# Properties predicted by machine learning for possibly hypothetical materials (not calculations)

Ca3La2Cr3Si2O17 (C2/m)
functional: ML-r2SCAN+U
shear modulus: 76 GPa

Co27Os6Rh21W2 (P2/m)
functional: ML-r²SCAN
shear modulus: 116 GPa